Compound, Space group, Method, Minimum unscreened plasma energy over polarizations [eV]
TaVCrRu, No. 47, ML-DFT (r2SCAN), 4.07
Sr₃PtAg₂, No. 65, ML-DFT (r2SCAN), 4.35
EuIn₂Sn₆, No. 65, ML-DFT (r2SCAN), 3.80
BaGe2Sb, P4/mmm, ML-r2SCAN+rVV10, 4.79
Zr₄AuSnC₂, No. 38, ML-DFT (r2SCAN), 2.24
Cu₂ZnSi, No. 123, ML-DFT (r2SCAN), 7.51
ErZr₄ScAl₂, No. 25, ML-DFT (r2SCAN), 2.31
LaAlSn₈Sb₃Pd, No. 47, ML-r2SCAN+rVV10, 1.93
AuSn₂S, No. 166, ML-DFT (r2SCAN), 6.10
Y₂PtAl₃, No. 69, ML-DFT (r2SCAN), 3.26
Ca₄ZrZn₅, No. 123, ML-DFT (r2SCAN), 2.69
Ba₂CdPt, No. 38, ML-DFT (r2SCAN), 2.51
Sr₃MgIr₂O₉, No. 164, ML-DFT (r2SCAN), 1.13
LaCu₃In₂, No. 65, ML-DFT (r2SCAN), 4.66
CaCoGe3, Cmmm, ML-DFT (r2SCAN), 2.48
Sr₇CuIr₁₆O₄₈, No. 5, ML-DFT (r2SCAN), 0.43
Y₇ZnIn₇Fe₃, No. 8, ML-DFT (r2SCAN), 1.50
Zr₁₈Al₉InSb₃Rh, No. 14, ML-DFT (r2SCAN), 1.46
ScTaNi₂Al₂, No. 36, ML-DFT (r2SCAN), 1.86
BaSr2Mg18Ga2Ag4, P4/mmm, ML-DFT (r2SCAN), 3.11
BaIr₆Zn₆, No. 71, ML-DFT (r2SCAN), 2.49
Lu₅Se₇, No. 12, ML-DFT (r2SCAN), 0.97
TiCoBN, P4/nmm, ML-DFT (r2SCAN), 3.53
La₆Hg₂S₃, No. 12, ML-DFT (r2SCAN), 1.68